Estimates for ideal, clean interfaces

Compound & Method & Remark & Result \\
\hline
Zr₂Si(101) on a Ti₄O₅(100) substrate & ML-estimated r²SCAN+rVV10 & - & ideal work of separation (W_sep) 2.76 J m-2 \\
Pt₃Si(101̄) on a RuB₂(110) substrate & ML-estimated r²SCAN+rVV10 & - & ideal work of separation (W_sep) 3.5 J m-2 \\
Pb(110) on a trigonal GeO₂(101̄0) substrate & ML-estimated r²SCAN+rVV10 & this method failed a lab check: work of separation & ideal work of separation (W_sep) 1.6 J m-2 \\
V₃Sn(110) on a NiMnSb(110) substrate & ML-estimated r²SCAN+rVV10 & - & ideal work of separation (W_sep) 3.75 J m-2 \\
P4/nmm CuMnAs(001) on C2/m GaTe(20-1) & ML-estimated r²SCAN+rVV10 & this method failed a lab check: work of separation & ideal work of separation (W_sep) 0.7 J m-2 \\
Pb(111) on TaB(101) & ML-estimated r²SCAN+rVV10 & this method has passed no lab check, and failed one on pairs that react & separation work 1.96 J m-2 \\
LuPd(110) on a CdTe(110) substrate & ML-estimated r²SCAN+rVV10 & this method failed a lab check: work of separation & ideal work of separation (W_sep) 1.47 J m-2 \\
InP(110) on a Sr₃BiN(110) substrate & ML-estimated r²SCAN+rVV10 & - & ideal work of separation (W_sep) 0.78 J m-2 \\
Pa(101) on a RuAl₂(111) substrate & ML-estimated r²SCAN+rVV10 & this method failed a lab check: work of separation & ideal work of separation (W_sep) 3.14 J m-2 \\
Mg₃NF₃(100) on a XeF₂(101) substrate & ML-estimated r²SCAN+rVV10 & - & ideal work of separation (W_sep) 0.72 J m-2 \\
Bi(0001) on a RbNdO₂(101̄4) substrate & ML-estimated r²SCAN+rVV10 & this method failed a lab check: work of separation & ideal work of separation (W_sep) 0.39 J m-2 \\
Cu₃NbS₄(100) on a Ca₄Bi₂O(001) substrate & ML-estimated r²SCAN+rVV10 & - & ideal work of separation (W_sep) 0.9 J m-2 \\
ZrPtGe(100) on a PdCu₃(110) substrate & ML-estimated r²SCAN+rVV10 & - & ideal work of separation (W_sep) 4.19 J m-2 \\
Pt₃Si(101̄) on a Bi₂Al₄O₉(100) substrate & ML-estimated r²SCAN+rVV10 & this method failed a lab check: work of separation & ideal work of separation (W_sep) 1.44 J m-2 \\
Bi₄Se₃(0001) on a MoP(101̄1) substrate & ML-estimated r²SCAN+rVV10 & - & ideal work of separation (W_sep) 1.2 J m-2 \\
VTc(111) on a TiGe₂(010) substrate & ML-estimated r²SCAN+rVV10 & - & ideal work of separation (W_sep) 4.21 J m-2 \\
CoGe₂(110) on an InPS₄(100) substrate & ML-estimated r²SCAN+rVV10 & this method failed a lab check: work of separation & ideal work of separation (W_sep) 1.12 J m-2 \\
R-3m NaN3(01-12) on P42/nmc HfO2(001) & ML-estimated r²SCAN+rVV10 & - & ideal work of separation (W_sep) 0.74 J m-2 \\
ZnSb₂O₆(100) on a Ca₄Sb₂O(001) substrate & ML-estimated r²SCAN+rVV10 & - & ideal work of separation (W_sep) 1.3 J m-2 \\
Pnnm PtGe2(010) on Pnnm Ti2Se(010) & ML-estimated r²SCAN+rVV10 & - & ideal work of separation (W_sep) 2.26 J m-2 \\
P41212 Ti5Si4(001) on Pm-3m FeCo(110) & ML-estimated r²SCAN+rVV10 & - & ideal work of separation (W_sep) 3.81 J m-2 \\
Fm-3m PtIn2(111) on R-3m YOF(01-12) & ML-estimated r²SCAN+rVV10 & this method failed a lab check: work of separation & ideal work of separation (W_sep) 0.63 J m-2 \\
LiZn(111) on a Ga(111) substrate & ML-estimated r²SCAN+rVV10 & - & ideal work of separation (W_sep) 1.7 J m-2 \\
Ru₂B₃(101̄0) on an AgInS₂(101) substrate & ML-estimated r²SCAN+rVV10 & this method failed a lab check: work of separation & ideal work of separation (W_sep) 1.79 J m-2 \\
Pt(111) on a Co₂MnSi(211) substrate & ML-estimated r²SCAN+rVV10 & - & ideal work of separation (W_sep) 4.36 J m-2 \\
I-42d AgInSe2(101) on P-3m1 MgCl2(0001) & ML-estimated r²SCAN+rVV10 & - & ideal work of separation (W_sep) 0.15 J m-2 \\
Cu(111) on a ScN(100) substrate & ML-estimated r²SCAN+rVV10 & this method failed a lab check: work of separation & ideal work of separation (W_sep) 1.59 J m-2 \\
InP(110) on a Ba₂ZnAs₂(010) substrate & ML-estimated r²SCAN+rVV10 & - & ideal work of separation (W_sep) 0.61 J m-2 \\
Fm-3m Co2MnGa(100) on P63/mmc TlInS2(0001) & ML-estimated r²SCAN+rVV10 & this method failed a lab check: work of separation & ideal work of separation (W_sep) 0.91 J m-2 \\
CuScO₂(112̄0) on a RbF(100) substrate & ML-estimated r²SCAN+rVV10 & - & ideal work of separation (W_sep) 0.96 J m-2 \\
Nb₅Te₄(110) on a BaMg₂Sb₂(101̄1) substrate & ML-estimated r²SCAN+rVV10 & this method failed a lab check: work of separation & ideal work of separation (W_sep) 0.41 J m-2 \\
HoHg(110) on a Te₂O₅(001) substrate & ML-estimated r²SCAN+rVV10 & this method failed a lab check: work of separation & ideal work of separation (W_sep) 2.82 J m-2 \\